Approximate values from a learned model for possibly hypothetical materials.

ML-r²SCAN+D3 gives a-Ge0.27Si0.1Sb0.2Se0.43 (remark: a learned potential made the glass) a formation energy of -0.11 eV/atom.
ML-r2SCAN meta-GGA predicts that a (201) slab of AlGaTa2 (space group P4mm) has a vacuum work function of 4.42 eV.
ML-r²SCAN+rVV10 with HSE06 band edges predicts that Fd-3m MgCu2(110) on Pm-3m Sr3BiN(100) (remark: this method failed a lab check) has an electron barrier height of 0.41 eV.
ML-r2SCAN meta-GGA predicts that C17H15NO2S (space group P-1) has a static εr of 3.96.